At the ML-r2SCAN level, ordered Cd0.125Zn0.875S (space group F-43m, no. 216) (at T = 300 K) shows an isotope-pure lattice thermal conductivity (LTC) of 16.8 W m⁻¹ K⁻¹.